Surrogate-model predictions

- zinc-blende GaP, empty Ga lattice site adjacent to Cu at a site normally held by Ga: surrogate HSE06 (remark: shallow levels aren't counted) ε(-4/-5) above the valence band maximum 2.17 eV
- bulk 2H-MoS2, Ag on Mo's site next to Lu on Mo's site: ML-HSE06 (remark: shallow levels aren't counted) (-1/-2) level measured from the valence band maximum 0.76 eV
- HfZrO4 (space group Pc), Cr interstitial next to the Ba-on-Zr substitution, an ordered alloy: ML-estimated HSE06 (remark: shallow levels aren't counted) ε(+1/0) referenced to the valence band edge 2.51 eV
- beta-Si3N4, substitutional Fe on the Si site with the Be_Si substitutional defect as its nearest neighbour: ML-HSE06 (remark: shallow levels aren't counted) -3/-4 thermodynamic level (from VBM) 4.94 eV